## B-terminated CuAl2-type Ta2B(001)/Ir(111) interface
ML-r2SCAN+rVV10 results
remark: this method failed a lab check
work of separation: 5.40 J/m²

## Ge8TeSe3Cl8 (space group Cc, no. 9)
ML-r2SCAN+rVV10 results
electron band mass: 0.73 mₑ

## SrBi6O4(PO4)4 (space group P-1, no. 2), Sr-on-Bi antisite defect
ML-DD-RSH-CAM results
remark: further charges may be stable
acceptor ionization energy (−/0): 1.33 eV

## TlAc4La3Te8 (space group R-3m)
ML-r2SCAN+rVV10 results
K_0: 48.6 GPa

## interface between Ta3Ti and a-HfO2, interfacial oxygen 7 nm⁻²
ML-DFT-r2SCAN results
remark: a learned potential made the glass; this method failed a lab check
effective work function: 3.82 eV

## H25C20NO11 (space group R-3m, no. 166)
ML-r2SCAN+rVV10 results
electron band mass: 9.7 mₑ

## BaMgAg2Ge (space group I-4m2, no. 119)
ML-DFT-r2SCAN results
predicted electronic band gap: 0.00 eV

## Y4BSe2S (space group I-4m2, no. 119)
ML-DFT-r2SCAN results
plasma energy: 3.34 eV

## Sr3GaN3 (space group P63/m)
ML-QSGW results
predicted electronic band gap: 2.19 eV

## Au3Zn on Si(111), with segregated Sb
ML-r2SCAN with HSE06 band edges results
remark: this method failed a lab check
n-type Schottky barrier height: 0.51 eV

## MgPdTi6S12 (space group Pmm2, no. 25)
ML-DFT-r2SCAN results
E_f: -1.46 eV/atom

## AgNbO3/KTa0.25Nb0.75O3 on YInO3(001)
an ML model of a dielectric-dependent hybrid+SOC results
remark: this method failed a lab check
valence-band offset (AgNbO3 minus KTa0.25Nb0.75O3): 0.65 eV

## ScSi3N5(010) surface (space group P2_12_12_1, no. 19), from the bulk band edges
ML-DFT-r2SCAN results
IP: 5.58 eV

## DyH2(111)/CdTe(110) contact
ML-r2SCAN+rVV10 with HSE06 band edges results
remark: this method failed a lab check; 4f levels left out
n-type Schottky barrier height: 0.01 eV

## Si-Ti-O-N glass (cation ratio Si:Ti = 61:39, N/(N+O) = 0.15)
ML-DFT-HSE06 results
remark: a learned potential made the glass
predicted electronic band gap taking tail states into account: 3.38 eV

## ScP/SiGe(001)
ML-DFT-r2SCAN results
interfacial energy γ: 1.14 J/m²

## amorphous As31Sb23Se46
ML-DFT-HSE06 results
remark: a learned potential made the glass
predicted bandgap energy with band tails omitted: 1.82 eV

## 1L SnS2/graphite
ML-r2SCAN+rVV10 with HSE06 band edges results
remark: this method failed a lab check
n-type Schottky barrier height: 0.25 eV

## β-Al0.25In0.25Ga1.5O3/β-Al1.5Ga0.5O3 on β-AlIn0.25Ga0.75O3(−201)
an ML model of a dielectric-dependent hybrid+SOC results
remark: this method failed a lab check
valence-band offset (β-Al0.25In0.25Ga1.5O3 minus β-Al1.5Ga0.5O3): 0.52 eV

## film of V8As(110) (P4_2/mnm) on NiAl(110)
ML-r2SCAN+rVV10 results
remark: this method failed a lab check
work of separation: 3.97 J/m²

## Rh2Si/InAlAs2(110)
ML-DFT-r2SCAN results
interfacial energy γ: 0.87 J/m²

## B-Mg-Y-O-N glass (cation ratio B:Mg:Y = 57:29:14, N/(N+O) = 0.46)
ML-r2SCAN with HSE06's shift results
remark: a learned potential made the glass; this method failed a lab check
predicted optical band gap E_g from the Tauc plot: 4.61 eV

## interface between Ni3Lu and a-Al2O3
ML-DFT-r2SCAN results
remark: a learned potential made the glass
ideal work of separation with unrelaxed surfaces: 2.41 J/m²

## Rb9Cd4Po15(110) surface (space group Pmn2_1, no. 31)
ML-DFT-r2SCAN results
surface energy per unit area: 0.18 J/m²